Estimates, from a fitted model

For each compound: ML-estimated band gap [electronvolts]; ML-estimated characteristic Debye temperature [kelvins]
YBiSbBrO4 | 2.19, 300
Sr2Ti0.96V0.04O4 (No. 33) | 3.14, 470
K0.94Na0.06GaSe2 | 2.65, 190
NbTl2AgS4 | 2.12, 150
Cs2BaAs4O12 | 4.68, 280
arsenic(III) fluoride | 6.23, 190
Rb2BaV2Se11 | 1.27, 160
Ba2MnLi1.83Rb0.03Se2O2 | 2.32, 250